Rough figures, taken from calculations and perturbed at random.

The short answer is that the approximate r2SCAN+rVV10 work of separation (WoS) for a Sn(100)/rock salt-type NbN(001) stack is about 1.2 J/m².
Approximate r2SCAN | migration of the F_O–Vac_O pair in α-quartz GeO2 (q = +3) (remark: The guest and the vacancy have formal charges of one sign, so they may repel, and be kept together only by the definition; In r2SCAN a form with the empty site further from the guest, or the host further rearranged, lies up to 0.2 eV below the lowest compact form) | migration barrier along [0 0 1] | 2.13 eV
The approximate r2SCAN+rVV10 with HSE06 band edges number for the Schottky barrier Φn of monolayer BiOCl on TiC(100) (remark: this method failed a lab check: a barrier's change between two contacts, against spectra) is about -0.32 eV.
Approximate r2SCAN puts the transition level ε(+/0) measured from the VBM for a complex of substitutional Zn on the Ga site and substitutional Zr on the Ga site in monoclinic Ga2O3 at about -0.36 eV.
As for TiSi on AlP(001) (remark: this method failed a lab check: a barrier's change between two contacts on one III–V crystal; this method failed a lab check: a barrier's change between two nitrides or other such compounds on Si or Ge), the Schottky barrier Φn with approximate r2SCAN with HSE06 band edges comes out at about 0.79 eV.
Based on approximate HSE06 with spin–orbit coupling, the segregation energy E_seg from the bulk for As_Ge at the a-Ti0.50(Si,Ge)0.50/Si0.5Ge0.5 contact (plane 4, site 3, 1 Ge + 3 Si neighbours, sample 2) is estimated at -0.34 eV.
For migration of the Ru_Ta–Vac_Ta pair in bcc Ta, the formation energy of a vacancy expected from approximate r2SCAN is 3.0 eV.
The approximate r2SCAN with HSE06 band edges number for the Schottky barrier Φn of the Ni2Si–Si(111) interface, with segregated Ba (remark: this method failed its lab check) is 0.02 eV.
Property: upper bound to the energy barrier for migration in three dimensions; system: O migration by the interstitial mechanism in WSe2 (P63/mmc, bulk 2H, charge 0); approximate r2SCAN value: about 2.7 eV.
What does approximate r2SCAN with HSE06 band edges give for the Schottky barrier Φp of the TaNi2Ga–ZnO(000-1) interface (remark: this method failed its lab check)? about 1.92 eV.
